Estimates for ideal, clean interfaces

{"formula": "YSb (100)/Zn₂SnO₄ (001) [spinel (100)]", "xc": "ML-estimated r2SCAN+rVV10", "remark": "this method failed a lab check: work of separation", "interface separation energy [J/m^2]": 1.49}
{"formula": "NbB (010)/cubic ZnS (110)", "xc": "ML-estimated r2SCAN+rVV10", "remark": "this method failed a lab check: work of separation", "interface separation energy [J/m^2]": 2.38}